Surrogate-model predictions

At the ML-predicted r2SCAN+rVV10 level, a film of La(0001) (P6_3/mmc) on MoP(10-10) (P-6m2) shows an interface separation energy of 3.52 J m-2.
According to ML-predicted r2SCAN+rVV10, a film of Pt(111) (Fm-3m) on Cu2SiS3(010) (Cc) (remark: this method failed a lab check: work of separation) has an interface separation energy of 2.13 J m-2.
According to ML-predicted r2SCAN+rVV10, a film of CuGaS2(101) (I-42d) on Ag2GeS3(100) (Cmc2_1) has an interface separation energy of 0.57 J m-2.
At the ML-predicted r2SCAN+rVV10 level, a film of Bi2GeTe4(0001) (R-3m) on KInTe2(100) (I4/mcm) shows an interface separation energy of 0.23 J m-2.
According to ML-predicted r2SCAN+rVV10, a film of BaAg2(112) (Imma) on FeAl6(100) (Cmcm) has an interface separation energy of 1.74 J m-2.
At the ML-predicted r2SCAN+rVV10 level, P63/mmc Hf(0001) on Fm-3m Rb2Se(110) (remark: this method failed a lab check: work of separation) shows an interface separation energy of 0.99 J m-2.
At the ML-predicted r2SCAN+rVV10 level, Fm-3m HoS(100) on Pm-3n Nb3Au(100) shows an interface separation energy of 2.21 J m-2.
According to ML-predicted r2SCAN+rVV10, a film of Ti(0001) (P6_3/mmc) on CoSi(111) (P2_13) has an interface separation energy of 5.04 J m-2.
At the ML-predicted r2SCAN+rVV10 level, a film of YH2(110) (Fm-3m) on Cu2O(110) (Pn-3m) (remark: this method failed a lab check: work of separation) shows an interface separation energy of 2.78 J m-2.
At the ML-predicted r2SCAN+rVV10 level, Fm-3m ZrN(100) on Cmc21 Ge2ON2(110) (remark: this method failed a lab check: work of separation) shows an interface separation energy of 2.11 J m-2.
According to ML-predicted r2SCAN+rVV10, a film of Co(0001) (P6_3/mmc) on WTe2(001) (Pmn2_1) has an interface separation energy of 1.14 J m-2.
At the ML-predicted r2SCAN+rVV10 level, a film of BiSe2(100) (C2/m) on SrAs(10-10) (P-62m) shows an interface separation energy of 1.22 J m-2.
At the ML-predicted r2SCAN+rVV10 level, a film of FeCo(110) (Pm-3m) on LaMg3(100) (Fm-3m) shows an interface separation energy of 2.78 J m-2.
At the ML-predicted r2SCAN+rVV10 level, Tl(0001) on C-ended Ti3AlC(001) (antiperovskite structure) (remark: this method has passed no lab check, and failed one on pairs that react) shows a work of interfacial separation per unit area of 1.5 J m-2.
At the ML-predicted r2SCAN+rVV10 level, a film of NdCd(110) (Pm-3m) on BaB2Se6(001) (Cmce) (remark: this method failed a lab check: work of separation) shows an interface separation energy of 1.9 J m-2.
According to ML-predicted r2SCAN+rVV10, a film of Ru2B3(10-10) (P6_3/mmc) on Cr(110) (Im-3m) has an interface separation energy of 5.05 J m-2.
At the ML-predicted r2SCAN+rVV10 level, a film of Ir4Si5(100) (P2_1/m) on CoSi(111) (P2_13) shows an interface separation energy of 3.51 J m-2.
According to ML-predicted r2SCAN+rVV10, a film of RuO2(100) (P4_2/mnm) on CuGaSe2(110) (I-42d) (remark: this method failed a lab check: work of separation) has an interface separation energy of 0.8 J m-2.
According to ML-predicted r2SCAN+rVV10, a film of CaCd2P2(10-11) (P-3m1) on La2O2Se(01-11) (P-3m1) has an interface separation energy of 1.16 J m-2.
At the ML-predicted r2SCAN+rVV10 level, P-3m1 Li2CeP2(0001) on P63/mmc MoTe2(0001) shows an interface separation energy of 0.37 J m-2.
According to ML-predicted r2SCAN+rVV10, Pm-3m HfRu(111) on Fddd TiGe2(111) has an interface separation energy of 4.23 J m-2.
At the ML-predicted r2SCAN+rVV10 level, a film of Ta2C(0001) (P-3m1) on GdScO3(110) (Pnma) (remark: this method failed a lab check: work of separation) shows an interface separation energy of 2.22 J m-2.
According to ML-predicted r2SCAN+rVV10, I4/mmm TiH2(112) on Fm-3m TaN(100) has an interface separation energy of 2.52 J m-2.
According to ML-predicted r2SCAN+rVV10, a film of Ta2Ni(110) (I4/mcm) on PbS(111) (Fm-3m) (remark: this method failed a lab check: work of separation) has an interface separation energy of 3.05 J m-2.
According to ML-predicted r2SCAN+rVV10, a film of NbSi2(0001) (P6_222) on MoP(10-11) (P-6m2) has an interface separation energy of 4.2 J m-2.
According to ML-predicted r2SCAN+rVV10, a film of Ni3N(10-11) (P6_322) on ScNiBi(110) (F-43m) (remark: this method failed a lab check: work of separation) has an interface separation energy of 2.95 J m-2.
According to ML-predicted r2SCAN+rVV10, a film of NdHg(111) (Pm-3m) on Hf2Si(001) (I4/mcm) has an interface separation energy of 2.69 J m-2.
At the ML-predicted r2SCAN+rVV10 level, a film of Pd4Se(110) (P-42_1c) on KF(100) (Fm-3m) (remark: this method failed a lab check: work of separation) shows an interface separation energy of 0.53 J m-2.
According to ML-predicted r2SCAN+rVV10, a film of Nb2AlC(0001) (P6_3/mmc) on CaF2(110) (Fm-3m) (remark: this method failed a lab check: work of separation) has an interface separation energy of 0.88 J m-2.
According to ML-predicted r2SCAN+rVV10, Fd-3m Si(111) on F-43m AlP(111)A has an interface separation energy of 1.84 J m-2.
According to ML-predicted r2SCAN+rVV10, P63/mmc Co(0001) on Pnma SrCaSn(001) (remark: this method failed a lab check: work of separation) has an interface separation energy of 1.96 J m-2.
At the ML-predicted r2SCAN+rVV10 level, a film of BN(100) (F-43m) on RbF(100) (Fm-3m) shows an interface separation energy of 0.64 J m-2.